Surrogate-model predictions

| Crystal | Functional | Remark | Ideal work of separation (W$_{sep}$) [J/m²] |
|---|---|---|---|
| Ru(10-11) on ScGe$_2$(001) | estimated r2SCAN+rVV10 | - | 4.11 |
| P213 CoSi(110) on Fm-3m PbS(110) | estimated r2SCAN+rVV10 | this method failed a lab check: work of separation | 1.36 |
| A15 W(100) on Mo$_3$Te$_4$(10-11) | estimated r2SCAN+rVV10 | - | 2.65 |
| MoP(10-11) on YCu$_5$(10-10) | estimated r2SCAN+rVV10 | - | 3.31 |
| Ru$_5$Si$_3$(100) on Ag$_2$BaGeS$_4$(110) | estimated r2SCAN+rVV10 | this method failed a lab check: work of separation | 2.04 |
| hexagonal GaN(10-10) on HgCdO$_2$(100) | estimated r2SCAN+rVV10 | - | 1.1 |
| Au(110) on Mo$_3$Si(110) | estimated r2SCAN+rVV10 | - | 3.99 |
| Nb$_3$Sn(100) on Ta(100) | estimated r2SCAN+rVV10 | - | 4.36 |